Ga3Te3I in Pnma
functional: ML-r2SCAN+rVV10
mean electron mass: 0.40 electron masses

BiRb3Se3 in R3c
functional: ML-r2SCAN+rVV10
mean electron mass: 1.67 electron masses